1. dysprosium scandium bromide DyScBr [P4/nmm], (001) face: ML-r²SCAN adsorption energy of F by r2SCAN -2.3 eV